Estimated by a model fitted to DFT

formula  functional  work of separation per unit area [J/m^2]
InP (110)/TiPtGe (100) interface  estimated r2SCAN+rVV10  1.82